Hf$_3$SnO$_8$ [P1, no. 1], at T = 300 K by ML-DFT (r2SCAN) => lattice thermal diffusivity (D$_{lat}$) 3.00 mm²/s
Ca2AlSbSe6 [C2/c], at 300 K by ML-DFT (r2SCAN) => lattice thermal diffusivity (D$_{lat}$) 0.65 mm²/s
BaMgCr$_4$Ni$_2$S$_{10}$ [R$\bar{3}$m, no. 166], at T = 300 K by ML-DFT (r2SCAN) => lattice thermal diffusivity (D$_{lat}$) 1.64 mm²/s
ordered Ba$_{0.5}$Sr$_{0.5}$BeO$_2$ [Pm, no. 6], at T = 300 K by ML-DFT (r2SCAN) => lattice thermal diffusivity (D$_{lat}$) 1.48 mm²/s
YRuO$_3$ [P6$_3$cm, no. 185], at T = 300 K by ML-r2SCAN+U => lattice thermal diffusivity (D$_{lat}$) 5.5 mm²/s
Rb5ScO4 [Pmmn], at 300 K by ML-DFT (r2SCAN) => lattice thermal diffusivity (D$_{lat}$) 0.69 mm²/s
B$_{14}$Te$_{13}$S$_8$ [R3, no. 146], at T = 300 K by ML-r2SCAN+rVV10 => lattice thermal diffusivity (D$_{lat}$) 3.29 mm²/s
CSe [P6$_3$mc, no. 186], at T = 300 K by ML-r2SCAN+rVV10 => lattice thermal diffusivity (D$_{lat}$) 19.3 mm²/s